Neural-network predictions for real and hypothetical materials (not calculations):

With ML-r2SCAN meta-GGA, we obtain for Ga5Sb4Te4Rh2Au2 [I4/mmm, #139] a highest plasma frequency of 4.29 eV.

With ML-r2SCAN meta-GGA, we obtain for NaLa2OsO6 [P21/c] a lead of parallel spins over the best other order of -17 meV per magnetic atom.

With ML-r2SCAN meta-GGA, we obtain for Fe3V8Ta [P3m1, #156] a mean interband ε2 from 800 to 2500 nm of 58.9.

With ML-r2SCAN+rVV10, we obtain for a Ru(0001) coating on MgCO3(10−14) a spacing of 2.28 Å.

Calculations on Y3NaSiS7 [P6_3, #173] with ML-r2SCAN meta-GGA yield a largest shear thickness coupling k2 of 24.9 %.

Calculations on Pd3NbCa4 [I4/mcm, #140] with ML-r2SCAN meta-GGA yield a highest plasma frequency of 2.53 eV.

With ML-r2SCAN+U, we obtain for KCoHBV2O9 [P-1, #2] a Debye temperature of 451 K.

With ML-HSE06 hybrid DFT, we obtain for the (2-21) surface of CaGeO3 (calcium metagermanate) [P-1, #2] (from the bulk band edges) an electron affinity of 2.67 eV.